Rough figures, taken from calculations and perturbed at random

| crystal | space group | system | functional | remark | result |
|---|---|---|---|---|---|
| α-aluminium oxide | R-3c | Y_Al-V_O associate | approximate DFT-HSE06 | a lower state of Y_Al–v_O(+3) may be missing | binding energy (positive if they attract) (Fermi level at the valence band's top) 0.73 eV |
| 4H-carborundum | - | Be_Si-O_C associate | approximate DFT-HSE06 | - | binding energy (positive if they attract) (Fermi level at mid-gap) 3.73 eV |
| monoclinic hafnium dioxide | - | C_O-Sr_Hf associate | approximate DFT-HSE06 | the host may rearrange around C_O–Sr_Hf(+1) | binding energy (positive if they attract) (C_O(+3) + Sr_Hf(-2) → C_O–Sr_Hf(+1)) 1.83 eV |